Calculated results with some random noise added

Calculations on the beryllium-arsenic pair (Be_{Si}–As_{Si}) in 4H-SiC with approximate HSE06 yield an association energy for neutral pair from neutral constituents (positive = bound) of 2.41 eV.

Calculations on the fluorine-carbon pair (F_{i}–C_{O}) in monoclinic HfO2 [P21/c, No. 14] with approximate HSE06 (remark: C_O–F_i(+3) can rearrange into a lower defect; C_O–F_i can rearrange into a lower defect; F_i can rearrange into a lower defect) yield an association energy for (C_{O}-F_{i})³⁺ from C_{O}⁴⁺ + F_{i}⁻ (positive = bound) of 2.27 eV.

With approximate HSE06, we obtain for the tin-gallium pair (Sn_{Ge}–Ga_{Ge}) in diamond-cubic Ge [Fd-3m, No. 227] an association energy for E_F = E_v + E_g/2 (positive = bound) of -0.12 eV.

Calculations on the vacancy-silicon pair (V_{B}–Si_{B}) in h-BN with approximate HSE06 (remark: Si_B–v_B(-3) may not be converged; v_B can rearrange into a lower defect) yield an association energy for (Si_{B}-V_{B})³⁻ from Si_{B}⁻ + V_{B}²⁻ (positive = bound) of 1.38 eV.

Calculations on the strontium-gallium pair (Sr_{Zr}–Ga_{Zr}) in monoclinic ZrO2 [P21/c, No. 14] with approximate HSE06 (remark: the host may rearrange around Ga_Zr–Sr_Zr(-1); the host may rearrange around Sr_Zr(0)) yield an association energy for (Ga_{Zr}-Sr_{Zr})⁻ from Ga_{Zr}⁻ + Sr_{Zr}⁰ (positive = bound) of 1.71 eV.

Calculations on the hydrogen-calcium pair (H_{i}–Ca_{Ga}) in wurtzite GaN [P63mc, No. 186] with approximate HSE06 yield an association energy for (Ca_{Ga}-H_{i})⁰ from Ca_{Ga}⁻ + H_{i}⁺ (positive = bound) of 1.5 eV.

With approximate HSE06, we obtain for the sulfur-gallium pair (S_{Si}–Ga_{Si}) in diamond cubic Si [Fd-3m, No. 227] an association energy for (Ga_{Si}-S_{Si})⁰ from Ga_{Si}⁻ + S_{Si}⁺ (positive = bound) of 1.19 eV.

With approximate HSE06, we obtain for the vacancy-antimony pair (V_{O}–Sb_{Sn}) in rutile SnO2 an association energy for (Sb_{Sn}-V_{O})³⁺ from Sb_{Sn}⁺ + V_{O}²⁺ (positive = bound) of -0.54 eV.